1. K3TlIn2S6 (C2/m), (100) surface: ML-DFT (r2SCAN) surface energy 0.30 J/m²